Machine-learning estimates.

crystal & theory & remark & formation energy per atom (ΔE$_f$) [eV atom⁻¹] \\
\hline
amorphous Si61Mg31Ti8 oxynitride with 25% N & ML-r2SCAN & a learned potential made the glass & -2.4 \\
non-crystalline TeO$_{1.085}$N$_{0.61}$ & ML-r2SCAN & a learned potential made the glass & -1.0 \\
non-crystalline 22.7Al$_2$O$_3$-42.9SiO$_2$-24.5SrO-9.8TiO$_2$ (mol%) & ML-r2SCAN & a learned potential made the glass & -3.1 \\
non-crystalline Si$_{11}$Sb$_{10}$Te$_{79}$ & ML-r²SCAN+D3 & a learned potential made the glass & 0.1 \\